Surrogate-model predictions

At the ML-estimated r²SCAN+rVV10 level, Pm-3m PrCd(111) on Fm-3m Na2O(110) (remark: this method failed a lab check: work of separation) shows a work of separation of 1.41 J m-2.

According to ML-estimated r²SCAN+rVV10, P-6m2 MoP(0001) on I4/mmm Y2BiO2(001) has a work of separation of 3.44 J m-2.